Surrogate-model predictions

Calculations on a Sn–Ca defect pair (Sn_Al–Ca_Al) in wurtzite aluminum nitride (space group P63mc, no. 186) with ML-HSE (remark: shallow levels aren't counted) yield a transition level above valence band (0/-2) of 4.9 eV. With surrogate HSE, we obtain for a C–As defect pair (C_i–As_In) in bixbyite indium oxide (space group Ia-3, no. 206) a binding energy (positive if they attract) (between neutral defects) of 2.06 eV. Calculations on Sb interstitial migration in β-silicon nitride (+1 charge state) with ML-r²SCAN yield a migration barrier of 0.11 eV. Calculations on a Mn–Cu defect pair (Mn_i–Cu_i) in silicon-I with ML-HSE yield a binding energy (positive if they attract) (Fermi level at mid-gap) of 0.15 eV. With surrogate r²SCAN, we obtain for As interstitial migration in 4H-silicon carbide (+2 charge state) a migration barrier of 2.22 eV. With surrogate HSE, we obtain for a Co–Ti defect pair (Co_i–Ti_Y) in C-type yttrium oxide (remark: shallow levels aren't counted) a transition level above valence band (0/-1) of 4.96 eV. Calculations on C on Ge's site next to Sn on Ge's site in rutile GeO2 (space group P42/mnm) with ML-HSE (remark: shallow levels aren't counted) yield a transition level above valence band (+1/0) of 0.3 eV. With ML-predicted r²SCAN, we obtain for Cu migration by the interstitial mechanism in SnO (space group P4/nmm) (tetragonal, charge +2) a migration barrier of 0.66 eV. With ML-HSE, we obtain for a Ni–P defect pair (Ni_i–P_Ge) in diamond-cubic germanium a binding energy (positive if they attract) (P_Ge(+1) + Ni_i(0) → P_Ge–Ni_i(+1)) of 0.02 eV. Calculations on a Re–Hf defect pair (Re_Ga–Hf_Ga) in wurtzite gallium nitride (space group P63mc, no. 186) with ML-estimated HSE yield a binding energy (positive if they attract) (Fermi level at the valence band's top) of -1.37 eV. Calculations on a vacancy–Al defect pair (Vac_F–Al_Ca) in fluorite calcium fluoride with estimated HSE yield a binding energy (positive if they attract) (Fermi level at mid-gap) of -0.15 eV. With ML-HSE, we obtain for a Mn–Li defect pair (Mn_i–Li_In) in InGaZnO4 (IGZO) (space group P2/m, no. 10) (modeled as an ordered alloy) a binding energy (positive if they attract) (Li_In(-1) + Mn_i(+3) → Li_In–Mn_i(+2)) of 3.73 eV. With ML-predicted HSE, we obtain for a defect pair of the vanadium interstitial and a F substitutional on O in hexagonal lanthanum oxide (remark: shallow levels aren't counted) a transition level above valence band (-1/-2) of 4.85 eV. With surrogate HSE, we obtain for a vacancy–Cl defect pair (Vac_P–Cl_P) in cubic indium phosphide (space group F-43m, no. 216) a binding energy (positive if they attract) (Cl_P(+2) + v_P(-1) → Cl_P–v_P(+1)) of 0.94 eV. With ML-estimated HSE, we obtain for a Cr–Y defect pair (Cr_i–Y_B) in hexagonal boron nitride a binding energy (positive if they attract) (Fermi level at the conduction band's bottom) of 1.49 eV. Calculations on Pd migration by the interstitial mechanism in HfO2 (space group P21/c) (monoclinic, charge +3) with ML-estimated HSE yield a migration barrier of 3.41 eV.